Estimated by a model fitted to DFT

Task: estimate the ML-predicted r2SCAN+rVV10 result for trigonal beryllium fluoride (10-11) grown on cubic thallium chloride (110).
Answer: interfacial work of separation 0.58 J m⁻²

Task: estimate the ML-predicted r2SCAN+rVV10 result for P-6m2 WN(10-12) on P4/mmm TiAlN2(001) [rock salt (100)].
Answer: interfacial work of separation 4.35 J m⁻²

Q: What does ML-predicted r2SCAN+rVV10 give for tetragonal indium(110) grown on cubic YZn(100)?
A: The interfacial work of separation is 2.3 J m⁻².

Task: estimate the ML-predicted r2SCAN+rVV10 result for orthorhombic Pd3S(111) grown on orthorhombic Ta5B6(010).
Answer: interfacial work of separation 4.6 J m⁻²

Task: estimate the ML-predicted r2SCAN+rVV10 result for tetragonal TaNi2(110) grown on tetragonal ruthenium dioxide (100).
Answer: interfacial work of separation 3.96 J m⁻²

Task: estimate the ML-predicted r2SCAN+rVV10 result for orthorhombic ScAlN2(100) [wurtzite (11-20)] grown on orthorhombic LaOS(110).
Answer: interfacial work of separation 1.11 J m⁻²

Task: estimate the ML-predicted r2SCAN+rVV10 result for orthorhombic chrome carbide (001) grown on hexagonal holmium(10-10).
Answer: interfacial work of separation 3.68 J m⁻²

Task: estimate the ML-predicted r2SCAN+rVV10 result for rhombohedral bismuth(0001) grown on hexagonal yttrium fluorosulfide (0001) (remark: this method failed a lab check: work of separation).
Answer: interfacial work of separation 0.29 J m⁻²

Task: estimate the ML-predicted r2SCAN+rVV10 result for tetragonal CoPt(001) grown on cubic TiIr3(110).
Answer: interfacial work of separation 5.25 J m⁻²

Task: estimate the ML-predicted r2SCAN+rVV10 result for rhombohedral antimony(0001) grown on orthorhombic BiTi8O7(010).
Answer: interfacial work of separation 0.94 J m⁻²

Task: estimate the ML-predicted r2SCAN+rVV10 result for hexagonal Zr2InN(0001) grown on monoclinic tantalum pentoxide (100) (remark: this method failed a lab check: work of separation).
Answer: interfacial work of separation 2.95 J m⁻²

Task: estimate the ML-predicted r2SCAN+rVV10 result for tetragonal molybdenum dioxide (100) grown on monoclinic SrGa4O7(100) (remark: this method failed a lab check: work of separation).
Answer: interfacial work of separation 1.62 J m⁻²